Estimates, from a fitted model

# ML-estimated formation enthalpy [eV atom⁻¹]; ML-estimated shear modulus G [GPa]; ML-estimated highest optical phonon frequency [cm⁻¹]; ML-estimated Debye temperature θ_D [kelvins]; ML-estimated bulk modulus [GPa]
chromium iodide CrI$_{5}$ is -0.33 7.0 252 110 12
intermetallic V$_{2}$Ni is -0.12 70 337 440 200
monoclinic Cs$_{2}$Te$_{2}$O$_{7}$ [P2$_{1}$/c] is -1.46 21 815 230 38
Mg4Al4Si5 is -0.11 31 372 420 64
iron zinc sulfide Fe$_{0.969}$Zn$_{0.051}$S is -0.54 29 370 300 61
LaAl3.18Ni1.82 is -0.58 58 369 420 100
AgP$_{2}$Sb is -0.01 27 399 250 57
Cs4CaHo2Br12 is -2.23 9 210 140 16